Neural-network predictions for real and hypothetical materials (not calculations).

compound; functional; energy per unit interface area [J/m²]
NbGa3/CdS(0001); ML-r2SCAN; 0.77
HfRh on InAlAs2(001); ML-r2SCAN; 0.45